Within ML-r²SCAN, TaCr12Ni3Ge16 in R3 is found to have an estimated band gap of 0.00 eV.
Within ML-r²SCAN, non-crystalline W₄₄Pt₃₇Hf₁₉ (remark: a learned potential made the glass) is found to have a formation energy of -0.19 eV/atom.
Within ML-r²SCAN+rVV10, MoMn₃N (110) in No. 221 is found to have a surface energy of 2.26 J/m2.
Nb3In on 4H-SiC(000-1) was studied in ML-r²SCAN, where its interface energy equals 1.21 J/m².
BaCaZnSb₂ in No. 36 (at 300 kelvin) was studied in ML-r²SCAN+rVV10, where its isotopically pure lattice thermal conductivity equals 1.74 W/(m K).
Within ML-HSE06 on a learned potential's paths, F migration by the interstitial mechanism in Sr3La(CN2)2F5 in Cm (charge: -1, path: the easiest) is found to have a migration barrier of 0.33 eV.
the CdSTe (Te content 25%)/AlGaSb (Al content 75%) interface (substrate: GaSb(110)) was studied in ML-HSE06 with spin–orbit coupling (remark: this method failed a lab check), where its electron barrier from the first layer into the second equals 1.18 eV.
Li₃AlCrO₅ in No. 33 was studied in ML-r²SCAN+U, where its estimated band gap equals 2.00 eV.